* orthorhombic BaSiN<sub>2</sub>(010) deposited on tetragonal CaHI(001): ML-r2SCAN+rVV10 (remark: this method failed a lab check) work of separation 0.22 J/m²
* rock-salt ErAs(100) deposited on hexagonal MoS<sub>2</sub>(0001), coincidence cell 2: ML-r2SCAN+rVV10 (remark: this method failed a lab check) work of separation 0.44 J/m²
* R3m BaTiO3(11-20) on I41/a SrZnF4(001): ML-r2SCAN+rVV10 (remark: this method failed a lab check) work of separation 1.55 J/m²
* cubic LaMg(111) deposited on cubic NiMnSb(100): ML-r2SCAN+rVV10 (remark: this method failed a lab check) work of separation 2.91 J/m²
* Pnma Fe3C(010) on Pnma CoB(110): ML-r2SCAN+rVV10 (remark: this method failed a lab check) work of separation 4.84 J/m²
* cubic LuRh<sub>2</sub>(110) deposited on hexagonal WB<sub>2</sub>(0001), coincidence cell 2: ML-r2SCAN+rVV10 (remark: this method failed a lab check) work of separation 4.89 J/m²
* tetragonal PdS(101) deposited on rhombohedral BaNiF<sub>6</sub>(11-20): ML-r2SCAN+rVV10 (remark: this method failed a lab check) work of separation 0.65 J/m²
* rhombohedral KLaTe<sub>2</sub>(01-12) deposited on hexagonal WS<sub>2</sub>(0001): ML-r2SCAN+rVV10 (remark: this method failed a lab check) work of separation 0.22 J/m²
* hexagonal NbSe<sub>2</sub>(0001) deposited on cubic LaS(100), coincidence cell 2: ML-r2SCAN+rVV10 (remark: this method failed a lab check) work of separation 1.78 J/m²
* fcc Ag(111) deposited on tetragonal MgF<sub>2</sub>(110): ML-r2SCAN+rVV10 (remark: this method failed a lab check) work of separation 0.45 J/m²
* C15 ScNi<sub>2</sub>(111) deposited on cubic GaAs(100): ML-r2SCAN+rVV10 (remark: this method failed a lab check) work of separation 3.06 J/m²
* tetragonal WSi<sub>2</sub>(110) deposited on tetragonal ScPO<sub>4</sub>(100): ML-r2SCAN+rVV10 (remark: this method failed a lab check) work of separation 0.85 J/m²